crystal; functional; remark; work of separation W_sep [J/m2]
RbI(100) deposited on BeO(10-10); ML-r2SCAN+rVV10; this method failed a lab check; 0.4